Estimates, from a fitted model

ML-estimated volume per atom [Å³/atom]:
NbBiPt2 18.19
SmCoBiF 19.51
Cu3H8As4N2O12F4 10.75
TlVPt2Se3S2 22.9
FeSe2Cl4 26.6
CsPrBaTe3 42.2
Sc2H6C5O11 11.06
KMn5 18.50
CsY10C4Br18 29.0
F6H4Cl5NSTe2 17.69
Tl2H4RuO6 12.46
Mn7Sb10Cl8O18 18.30
monoclinic LiNiO3 [P21/c] 9.01
RhB4H2ClO8 10.24
BaHo2MnO5 14.21
K2SnWO6 13.28
STl2Hg2 27.0
WH17S3N5 10.39
KMg0.77Cd0.23Sb 32.0
Be0.0606Fe0.9494Se 19.28
Sr2Y4Sc2O11 13.54
Bi2.25Pb10B0.75I3O13 21.4
Nd6Ho4GaBiS18 22.2
Nd3SnOs 27.5